Estimated by a model fitted to DFT

Formula & Space group & Case & Theory & Remark & Result \\
\hline
monoclinic HfO2 & - & Ag on Hf's site next to interstitial Li & ML-estimated HSE06 & shallow levels aren't counted & thermodynamic charge transition level (0/-1) from the valence band 1.42 eV \\
α-Al2O3 & - & I_O-N_O complex & ML-predicted HSE06 & shallow levels aren't counted & transition level above valence band (+2/+1) 1.61 eV \\
SiGe, ordered as zinc blende (the real alloy is random) & - & B-on-Si substitution next to the Cr_Ge substitutional defect & ML-HSE06 & shallow levels aren't counted & transition level above valence band (+1/-1) 0.45 eV \\
alpha-quartz SiO2 & - & complex of a Cd atom occupying a Si site and a S atom occupying an O site & ML-predicted HSE06 & shallow levels aren't counted & ε(+1/0) above the valence band maximum 2.38 eV \\
A-La2O3 & - & complex of substitutional selenium on the oxygen sublattice and interstitial lithium & estimated HSE06 & shallow levels aren't counted & +5/+3 ionization level above the VBM 0.87 eV \\
β-Si3N4 & P63/m & defect pair of vanadium at an interstitial site and a hafnium substitutional on silicon & estimated DFT-HSE06 & shallow levels aren't counted & E(2+/1+) - E_VBM 2.09 eV \\
zinc-blende InP & F-43m & interstitial Cr directly beside Ga at a site normally held by P & ML-predicted HSE06 & shallow levels aren't counted & transition level above valence band (+1/0) 0.48 eV \\
w-AlN & - & Ti on the Al sublattice as a nearest neighbour of the Sn-on-Al substitution & ML-predicted HSE06 & shallow levels aren't counted & 0/-1 thermodynamic level (from VBM) 4.3 eV \\